Neither calculated nor measured, every value below is a machine-learned model's estimate of what the named method would find. Some random noise has been added.

The ML-HSE06 functional places the total binding energy (neutral cluster relative to all its separate neutral parts, positive if bound) for a single Si2CV defect in Ge at -0.2 eV.
Note that the ML-HSE06 defect-pair binding energy for an extra Na atom between lattice sites and Co occupying one Ge site in adjacent positions in the germanium lattice (remark: all defects neutral) is about 1.27 eV.
For a system consisting of SiGe containing Zn at an interstitial site and F substituting for Ge as nearest neighbours (remark: all defects neutral), the ML-HSE06 defect-defect binding energy is 3.56 eV.
Method: ML-HSE06; property: binding energy (cost of moving the two defects far apart, all species neutral); structure: SiGe (F-43m) in which an empty Ge lattice site has captured a single Nb interstitial; value: 2.6 eV.
Next is a complex of W on a host lattice site and substitutional Na on the Ge site at nearest-neighbour separation in germanium (remark: all defects neutral), where ML-HSE06 puts the pair binding energy at 1.68 eV.
